| Compound | Functional | Remark | Result |
|---|---|---|---|
| amorphous Sb49S44Si7 | ML-r2SCAN+D3 | a learned potential made the glass | estimated band gap Eg excluding band-tail states 1.43 eV |
| amorphous Si36S39Sb25 | ML-r2SCAN+D3 | a learned potential made the glass | estimated band gap Eg excluding band-tail states 1.66 eV |
| amorphous Se59Si22Ge13Ga6 | ML-HSE | a learned potential made the glass | estimated band gap Eg excluding band-tail states 2.47 eV |
| amorphous As48Ta42Sr10 oxide | ML-HSE | a learned potential made the glass | estimated electronic band gap taking tail states into account 4.61 eV |
| amorphous S20Ta33Te39Se8 | ML-HSE | a learned potential made the glass | estimated band gap Eg excluding band-tail states 1.94 eV |
| amorphous Te65Sb30Ga5 | ML-r2SCAN+D3 | a learned potential made the glass | estimated band gap Eg excluding band-tail states 0.95 eV |
| amorphous Se80Sb13Si7 | ML-r2SCAN+D3 | a learned potential made the glass | estimated band gap Eg excluding band-tail states 1.36 eV |
| amorphous Y2O3–SiO2–TiO2 (37.9 mol% Y2O3, 38.6 mol% SiO2, 23.4 mol% TiO2) | ML-r²SCAN | a learned potential made the glass | estimated electronic band gap taking tail states into account 3.53 eV |